Machine-learning estimates, not calculations

compound & method & remark & ideal work of separation [J/m^2] \\
\hline
Ga(001) on top of TiAl$_3$(101) & ML-predicted r2SCAN+rVV10 & - & 2.63 \\
ZrPtGe(100) on top of Cu$_2$CdSiS$_4$(010) & ML-predicted r2SCAN+rVV10 & this method failed a lab check: work of separation & 1.84 \\